# Neural-network predictions for known or invented materials (not simulated directly)

When the Ga0.6P0.4O1.9/Ge heterojunction is calculated with ML-r2SCAN with hybrid band edges (remark: a learned potential made the glass; this method failed a lab check), the electron barrier is 2.26 eV.
We ran ML-r2SCAN+rVV10 on a (001) slab of potassium hydrosulfide (KSH) (space group P2_1/m) and found that its ionization potential is 4.80 eV.
We ran ML-r2SCAN+rVV10 on BaNd2CoS5 (space group R3m) and found that its hole mass is 2.89 m_e.
We ran ML-DFT (r2SCAN) on scandium monoselenide (ScSe) (space group P-3m1) and found that its shear modulus is 41.6 GPa.
We ran ML-r2SCAN on a learned potential's paths on migration of the Mn vacancy in MgMnGe (space group P4/nmm) (path: the easiest) and found that its migration barrier is 1.05 eV.
We ran ML-r2SCAN with HSE06 band edges on a Sb_In center in InIrZrMg (space group F-43m) (at the chemical potential limit most favorable to the defect) (remark: further charges may be stable) and found that its formation energy with Fermi level in mid gap is 1.05 eV.
We ran an ML model of a dielectric-dependent hybrid+SOC on the PbHfO3/BiScO3 heterojunction on PbHfO3(001) (remark: this method failed a lab check) and found that its electron barrier from the first layer into the second is -0.17 eV.
When CrSr2SeO8 (space group R3m) is calculated with ML-hybrid DFT (HSE06), the predicted band gap is 3.96 eV.
When 1L WSSe (Se side down)/VTe2 is calculated with ML-r2SCAN+rVV10, the unrelaxed work of separation is 0.29 J/m².
When NiTlAsO4 (space group P2/c) is calculated with ML-r2SCAN+U, the bulk modulus is 45.8 GPa.
We ran ML-r2SCAN+rVV10 on Fm-3m YP(100) on I-42d AgGaSe2(101) (remark: this method failed a lab check) and found that its work of separation is 0.68 J/m².
When Zn3Cd12Cu2SiSe18 (space group Cc) is calculated with ML-r2SCAN, without spin-orbit coupling, over all directions, the mean electron mass is 0.115 electron masses.